{"formula": "amorphous IGTO (Ga:In:Sn = 37:35:28)", "xc": "ML-r2SCAN+rVV10", "remark": "a learned potential made the glass", "density [g/cm³]": 6.29}
{"formula": "amorphous Fe-Pd-B (30 at.% Pd and 14 at.% B, balance Fe)", "xc": "ML-DFT (r2SCAN)", "remark": "a learned potential made the glass", "density [g/cm³]": 8.57}
{"formula": "amorphous As-Te-Sb-Se (20 at.% Te, 18 at.% Sb and 8 at.% Se, balance As)", "xc": "ML-r2SCAN+rVV10", "remark": "a learned potential made the glass", "density [g/cm³]": 5.36}
{"formula": "amorphous Ni78Al14Zr8 oxide", "xc": "ML-r2SCAN+rVV10", "remark": "a learned potential made the glass", "density [g/cm³]": 5.26}